Surrogate-model predictions

Crystal; Method; Remark; Work of separation [J/m²]
Fd-3m Bi2Ru2O7(100) on I41/a CaZnF4(001); surrogate r²SCAN+rVV10; this method failed a lab check: work of separation; 0.76
germanium dioxide (10-10) (P3121)/strontium carbonate (001) (Pnma) stack; surrogate r²SCAN+rVV10; -; 1.37
cobalt monosilicide (111) (P213)/YIr2(111) (Fd-3m) stack; surrogate r²SCAN+rVV10; -; 3.63
LiZn(100) (Fd-3m)/Ba3TiS5(001) (I4/mcm) stack; surrogate r²SCAN+rVV10; this method failed a lab check: work of separation; 0.89
Pd7Se2(001) (P21/c)/iridium monosilicide (011) (Pnma) stack; surrogate r²SCAN+rVV10; -; 2.81
trinickel silicide (100) (Pm-3m)/lithium iodide (100) (Fm-3m) stack; surrogate r²SCAN+rVV10; this method failed a lab check: work of separation; 0.95
Pmmn CuTe(001) on Pnma BaSi2O5(100); surrogate r²SCAN+rVV10; this method failed a lab check: work of separation; 0.2
Pm-3m ErMg(110) on P-43m Cu3VS4(110); surrogate r²SCAN+rVV10; this method failed a lab check: work of separation; 2.42